Estimates for ideal, clean interfaces

Compound & Theory & Remark & Work of separation [J/m²] \\
\hline
MoSi₂(110) grown on PrHg(100) & ML-estimated r2SCAN+rVV10 & - & 2.88 \\
TaO₂(100) grown on cubic CdS(111)B & ML-estimated r2SCAN+rVV10 & this method failed a lab check: work of separation & 0.42 \\
Y₄C₅(010) grown on hexagonal MoS₂(0001) & ML-estimated r2SCAN+rVV10 & this method failed a lab check: work of separation & 1.12 \\
YSi(111) grown on Ag₂SiO₃(001) & ML-estimated r2SCAN+rVV10 & this method failed a lab check: work of separation & 2.32 \\
Pm-3m YbIn(100) on I41/amd TiO2(112) & ML-estimated r2SCAN+rVV10 & this method failed a lab check: work of separation & 2.09 \\
Na(110)/Ni₂Si(210) stack & ML-estimated r2SCAN+rVV10 & this method has passed no lab check, and failed one on pairs that react & 1.54 \\
Sc₃InN(110) grown on V₂GaC(0001) & ML-estimated r2SCAN+rVV10 & - & 2.45 \\
La(111)/Na₂O(110) stack & ML-estimated r2SCAN+rVV10 & this method failed a lab check: a work of adhesion's change between two substrates & 1.49 \\
Y₃Ge₅(001) grown on WN(101̄0) & ML-estimated r2SCAN+rVV10 & - & 1.16 \\
Fm-3m Ir(100) on Pnnm CuSe2(010) & ML-estimated r2SCAN+rVV10 & - & 2.76 \\
Pm-3m NiAl(110) on Fd-3m Bi2Ir2O7(100) & ML-estimated r2SCAN+rVV10 & - & 1.66 \\
Bi₂Ir₂O₇(111) grown on Rb₂O(111) & ML-estimated r2SCAN+rVV10 & this method failed a lab check: work of separation & 0.81 \\
Pd(100) grown on NiAl(110) & ML-estimated r2SCAN+rVV10 & - & 4.18 \\
P-6m2 TaN(10-10) on I-42d CuAlSe2(103) & ML-estimated r2SCAN+rVV10 & this method failed a lab check: work of separation & 0.57 \\
Mo₂C(010) grown on Ta₂C(0001) & ML-estimated r2SCAN+rVV10 & - & 5.33 \\
hexagonal NbN(101̄0) grown on CuPN₂(101) & ML-estimated r2SCAN+rVV10 & this method failed a lab check: work of separation & 1.69 \\
Gd₂BiO₂(001) grown on TaMoN(001) & ML-estimated r2SCAN+rVV10 & - & 2.28 \\
TiAl(101)/ZnWO₄(010) stack & ML-estimated r2SCAN+rVV10 & this method failed a lab check: a work of adhesion's change between two substrates & 2 \\
TaN(101̄0) (P6̄m2) grown on K₂S₃(010) & ML-estimated r2SCAN+rVV10 & this method failed a lab check: work of separation & 0.61 \\
Nb₂AlC(0001) grown on MoSi₂(110) & ML-estimated r2SCAN+rVV10 & - & 5.12 \\
Na(110)/Mo₂C(101) stack & ML-estimated r2SCAN+rVV10 & this method has passed no lab check, and failed one on pairs that react & 1.42 \\
Fm-3m ScSb(100) on Fm-3m KH(100) & ML-estimated r2SCAN+rVV10 & this method failed a lab check: work of separation & 0.52 \\
AgMg(110)/Ti-ended TiB₂(0001) stack & ML-estimated r2SCAN+rVV10 & this method has passed no lab check, and failed one on pairs that react & 3.2 \\
PtCoO₂(112̄0) grown on PdHg(111) & ML-estimated r2SCAN+rVV10 & - & 1.95 \\